Approximate values from a learned model

When amorphous Al<sub>0.66</sub>Ga<sub>0.34</sub>O<sub>0.96</sub>N<sub>0.36</sub> is calculated with an ML model of a learned potential, the density is 3.48 g/cm³.
When amorphous Si<sub>0.75</sub>La<sub>0.14</sub>Mg<sub>0.11</sub>O<sub>1.44</sub>N<sub>0.25</sub> is calculated with an ML model of a learned potential, the density is 3.11 g/cm³.
When glassy Ge₂₄.₄Ta₆.₆La₃.₈O₅₂.₇N₁₂.₄ is calculated with an ML model of a learned potential, the density is 4.92 g/cm³.
We ran an ML model of a learned potential on amorphous Ta35Al32Si19La14 oxide and found that its density is 5.16 g/cm³.
When amorphous Te<sub>43</sub>S<sub>40</sub>Sb<sub>10</sub>Si<sub>7</sub> is calculated with an ML model of a learned potential, the density is 4.32 g/cm³.
When amorphous MgO–Y<sub>2</sub>O<sub>3</sub>–GeO<sub>2</sub> (57.5 mol% MgO, 14.9 mol% Y<sub>2</sub>O<sub>3</sub>, 27.6 mol% GeO<sub>2</sub>) is calculated with an ML model of a learned potential, the density is 3.98 g/cm³.
When amorphous SiO<sub>2</sub>–La<sub>2</sub>O<sub>3</sub>–Al<sub>2</sub>O<sub>3</sub> (63 mol% SiO<sub>2</sub>, 28.8 mol% La<sub>2</sub>O<sub>3</sub>, 8.2 mol% Al<sub>2</sub>O<sub>3</sub>) is calculated with an ML model of a learned potential, the density is 4.26 g/cm³.
We ran an ML model of a learned potential on amorphous Se<sub>62</sub>Ge<sub>27</sub>Si<sub>11</sub> and found that its density is 3.94 g/cm³.
We ran an ML model of a learned potential on amorphous Si83Mg17 oxide and found that its density is 2.27 g/cm³.
When amorphous S<sub>65</sub>Si<sub>19</sub>Ge<sub>16</sub> is calculated with an ML model of a learned potential, the density is 1.99 g/cm³.
When amorphous SiO<sub>2</sub>–TiO<sub>2</sub>–MgO (65 mol% SiO<sub>2</sub>, 20 mol% TiO<sub>2</sub>, 15 mol% MgO) is calculated with an ML model of a learned potential, the density is 2.53 g/cm³.
When amorphous Ge42Si17Se25Te16 is calculated with an ML model of a learned potential, the density is 4.44 g/cm³.
We ran an ML model of a learned potential on amorphous Si<sub>0.67</sub>Al<sub>0.18</sub>Ta<sub>0.15</sub>O<sub>1.35</sub>N<sub>0.43</sub> and found that its density is 3.43 g/cm³.
When amorphous S<sub>36</sub>Ge<sub>29</sub>Sb<sub>19</sub>Se<sub>16</sub> is calculated with an ML model of a learned potential, the density is 4.11 g/cm³.
When amorphous Se55S45 is calculated with an ML model of a learned potential, the density is 3.16 g/cm³.
We ran an ML model of a learned potential on amorphous Ge<sub>36</sub>Se<sub>25</sub>Sb<sub>24</sub>Te<sub>15</sub> and found that its density is 5.26 g/cm³.
When amorphous Te<sub>76</sub>Ge<sub>15</sub>As<sub>9</sub> is calculated with an ML model of a learned potential, the density is 5.40 g/cm³.
We ran an ML model of a learned potential on amorphous Se<sub>67</sub>Si<sub>33</sub> and found that its density is 3.01 g/cm³.
When amorphous Te<sub>0.71</sub>Y<sub>0.29</sub>O<sub>1.07</sub>N<sub>0.53</sub> is calculated with an ML model of a learned potential, the density is 4.91 g/cm³.
We ran an ML model of a learned potential on amorphous Si63Ta24Al13 oxynitride with 9% N and found that its density is 3.56 g/cm³.
We ran an ML model of a learned potential on amorphous As11Te89 and found that its density is 5.79 g/cm³.
When amorphous SiO<sub>2</sub>–SrO–TiO<sub>2</sub> (54 mol% SiO<sub>2</sub>, 40 mol% SrO, 6 mol% TiO<sub>2</sub>) is calculated with an ML model of a learned potential, the density is 3.33 g/cm³.
When amorphous Ge57Si12Se31 is calculated with an ML model of a learned potential, the density is 4.45 g/cm³.
When amorphous La<sub>0.57</sub>Si<sub>0.34</sub>Al<sub>0.09</sub>O<sub>1.48</sub>N<sub>0.13</sub> is calculated with an ML model of a learned potential, the density is 4.99 g/cm³.
We ran an ML model of a learned potential on amorphous Si<sub>0.64</sub>Ta<sub>0.36</sub>O<sub>1.99</sub>N<sub>0.13</sub> and found that its density is 4.00 g/cm³.
When amorphous Si69Al27Ti4 oxynitride with 9% N is calculated with an ML model of a learned potential, the density is 2.43 g/cm³.
When amorphous Si<sub>0.5</sub>Ta<sub>0.46</sub>Al<sub>0.04</sub>O<sub>1.32</sub>N<sub>0.59</sub> is calculated with an ML model of a learned potential, the density is 5.05 g/cm³.
When amorphous Ta<sub>2</sub>O<sub>5</sub>–SiO<sub>2</sub>–Y<sub>2</sub>O<sub>3</sub> (42.2 mol% Ta<sub>2</sub>O<sub>5</sub>, 43.8 mol% SiO<sub>2</sub>, 14.1 mol% Y<sub>2</sub>O<sub>3</sub>) is calculated with an ML model of a learned potential, the density is 5.53 g/cm³.
We ran an ML model of a learned potential on amorphous Si<sub>0.75</sub>Y<sub>0.25</sub>O<sub>0.94</sub>N<sub>0.62</sub> and found that its density is 3.39 g/cm³.
When amorphous Ge<sub>46</sub>Se<sub>41</sub>S<sub>13</sub> is calculated with an ML model of a learned potential, the density is 4.34 g/cm³.
When amorphous Te<sub>57</sub>Ge<sub>35</sub>As<sub>8</sub> is calculated with an ML model of a learned potential, the density is 5.30 g/cm³.
We ran an ML model of a learned potential on amorphous Se<sub>37</sub>Si<sub>21</sub>Te<sub>21</sub>Sb<sub>14</sub>Ga<sub>7</sub> and found that its density is 4.24 g/cm³.